Estimates for ideal, clean interfaces

ML-estimated r²SCAN+rVV10 predicts that the MnP-type nickel monosilicide (210)–aluminum (111) interface (remark: this method has passed no lab check, and failed one on pairs that react) has a separation work of 2.48 J m-2. ML-estimated r²SCAN+rVV10 predicts that I41/amd Sn(110) on P21/c ZrO2(110) (remark: this method failed a lab check: work of separation) has an ideal work of separation (W_sep) of 0.73 J m-2. ML-estimated r²SCAN+rVV10 gives P2_1/m Nb2Se3 (10-1) on a Pmmn chromium sulfide bromide (001) substrate (remark: this method failed a lab check: work of separation) an ideal work of separation (W_sep) of 0.26 J m-2. ML-estimated r²SCAN+rVV10 predicts that Fm-3m sodium fluoride (100) on a Fm-3m ceria (111) substrate has an ideal work of separation (W_sep) of 0.57 J m-2. ML-estimated r²SCAN+rVV10 predicts that Pnma cobalt monoboride (001) on a Pnnm calcium chloride (010) substrate (remark: this method failed a lab check: work of separation) has an ideal work of separation (W_sep) of 0.64 J m-2. ML-estimated r²SCAN+rVV10 predicts that the Ti-ended 211 MAX-type titanium tin carbide (0001)–lanthanum (001) interface (remark: this method has passed no lab check, and failed one on pairs that react) has a separation work of 2.51 J m-2. ML-estimated r²SCAN+rVV10 predicts that Fm-3m scandium arsenide (100) on a R-3m LiRhO2 (10-14) substrate (remark: this method failed a lab check: work of separation) has an ideal work of separation (W_sep) of 1.79 J m-2. ML-estimated r²SCAN+rVV10 predicts that Fm-3m ceria (110) on a C2/m aluminum niobate (20-1) substrate has an ideal work of separation (W_sep) of 0.6 J m-2. ML-estimated r²SCAN+rVV10 gives P2_13 cobalt monosilicide (111) on a P6/mmm aluminum diboride (0001) substrate an ideal work of separation (W_sep) of 4.27 J m-2. ML-estimated r²SCAN+rVV10 predicts that P4/mmm titanium aluminide (101) on a Pm-3m SrMg (110) substrate has an ideal work of separation (W_sep) of 1.83 J m-2. ML-estimated r²SCAN+rVV10 predicts that Fddd TiSi2(010) on P63/mmc Ti(10-10) has an ideal work of separation (W_sep) of 4.34 J m-2. ML-estimated r²SCAN+rVV10 predicts that C2/m Pt3Si (10-1) on a Fm-3m mercuric fluoride (110) substrate (remark: this method failed a lab check: work of separation) has an ideal work of separation (W_sep) of 1.84 J m-2. ML-estimated r²SCAN+rVV10 predicts that the B-type pentoxide-type niobium pentoxide (100)–CuZn (110) interface (remark: this method failed a lab check: a work of adhesion's change between two substrates) has a separation work of 0.88 J m-2. ML-estimated r²SCAN+rVV10 gives Fm-3m lead sulfide (111) on a Pmmm potassium aurate (001) substrate an ideal work of separation (W_sep) of 0.27 J m-2. ML-estimated r²SCAN+rVV10 predicts that P6_3/mmc vanadium aluminum carbide (0001) on a Cmcm tantalum(V) nitride (001) substrate (remark: this method failed a lab check: work of separation) has an ideal work of separation (W_sep) of 4.12 J m-2. ML-estimated r²SCAN+rVV10 gives R-3c LaCuO3(01-12) on Im-3m W(110) an ideal work of separation (W_sep) of 5.94 J m-2.